formula & theory & remark & result \\
\hline
amorphous As24In21Se55 & ML-r²SCAN with HSE06's shift & a learned potential made the glass; this method failed a lab check & estimated Tauc gap 1.4 eV \\
Nb$_2$CS$_2$/monolayer MoSi$_2$N$_4$ & ML-r²SCAN+rVV10 with HSE06 band edges & this method failed a lab check & electron barrier 1.9 eV \\